NiGa₂SiO₆ (R3) by ML-HSE => electronic permittivity 3.81